A fitted model's guesses (not simulated directly).

| crystal | theory | remark | estimated Tauc optical gap [eV] |
|---|---|---|---|
| amorphous Ge38Ti11Te34S17 | ML-r2SCAN with HSE06's shift | a learned potential made the glass; this method failed a lab check | 0.71 |
| amorphous Fe71Hf29 oxynitride with 50% N | ML-r2SCAN with HSE06's shift | a learned potential made the glass; this method failed a lab check | 2.97 |
| Si0.52Ti0.42Nb0.06O2.03 glass | ML-r2SCAN with HSE06's shift | a learned potential made the glass; this method failed a lab check | 4.55 |
| Zr0.46Ti0.34Si0.13Ge0.07Ox glass | ML-r2SCAN with HSE06's shift | a learned potential made the glass; this method failed a lab check | 4.39 |
| amorphous Se86Ti14 oxide | ML-r2SCAN with HSE06's shift | a learned potential made the glass; this method failed a lab check | 4.04 |
| amorphous Hf40Si30B22Zn8 oxide | ML-r2SCAN with HSE06's shift | a learned potential made the glass; this method failed a lab check | 5.91 |
| S0.4Se0.34Sb0.26 glass | ML-r2SCAN with HSE06's shift | a learned potential made the glass; this method failed a lab check | 1.41 |
| P0.7Sc0.3O2.2 glass | ML-r2SCAN with HSE06's shift | a learned potential made the glass; this method failed a lab check | 6.49 |
| Se0.89Sn0.11 glass | ML-r2SCAN with HSE06's shift | a learned potential made the glass; this method failed a lab check | 1.35 |
| amorphous Ga12Te48Se40 | ML-r2SCAN with HSE06's shift | a learned potential made the glass; this method failed a lab check | 0.72 |
| Te0.59Si0.33As0.08 glass | ML-r2SCAN with HSE06's shift | a learned potential made the glass; this method failed a lab check | 1.07 |
| Te0.62Si0.33As0.05 glass | ML-r2SCAN with HSE06's shift | a learned potential made the glass; this method failed a lab check | 1.16 |